Neural-network predictions for possibly hypothetical materials

## IrV3Te8 in No. 12, neutral iridium monovacancy (v_Ir), Ir-rich limit
ML-DFT (r2SCAN) results
energy of formation: 1.72 eV

## NaSiO(OH)3 in No. 198, neutral oxygen monovacancy (V_O), O-rich limit
ML-r2SCAN+U results
energy of formation: 4.34 eV

## Cr3ReC4 in Fmm2, neutral C vacancy, C-rich
ML-DFT (r2SCAN) results
energy of formation: 1.43 eV

## Y3GaC in Pm-3m, neutral C vacancy, C-rich
ML-DFT (r2SCAN) results
energy of formation: 1.40 eV